A (130)-oriented surface of Ta₃FeN in Cmcm, #63 was studied in ML-r2SCAN, where its specific surface energy equals 2.4 J m-2. MgSiN₂(010) (β-NaFeO2 structure) covered by NiAl(110) was studied in ML-r2SCAN+rVV10 with HSE06 band edges, where its barrier height Φ_Bn equals 2.9 eV. Within ML-r2SCAN+U+rVV10, C₂H₁₈CoN₂O₁₂P₂ in P-1, #2 is found to have an electron effective mass m* of 39 m_0. a-Ge₂₂Se₂₃S₅₅ was studied in ML-r2SCAN+D3 (remark: a learned potential made the glass), where its predicted band gap excluding tail states equals 2.2 eV. Within ML-r2SCAN, Zr₂TiIr₃ in Immm, #71 is found to have a plasma energy of 3.6 eV. Within ML-HSE06 + SOC, the interface of ZnCdSe (43.75% Zn) with In₀.₇₅Al₀.₂₅As₀.₉₃₇₅Sb₀.₀₆₂₅, strained to Zn₀.₅Cd₀.₅Se (001) (remark: this method failed a lab check) is found to have a valence-band edge of the first layer above that of the second layer of -0.9 eV. Within ML-r2SCAN+rVV10, a-Zr₂₅Ge₃₆Te₃₉ (remark: a learned potential made the glass) is found to have an elastic modulus (E) of 44 GPa. An Er atom occupying a Cd lattice site in Cu₂CdSiSeS₃ in Cm, #8 was studied in ML-DD-RSH-CAM (remark: further charges may be stable; 4f levels left out), where its charge-state transition level (+1/0) referenced to the VBM equals 2.5 eV.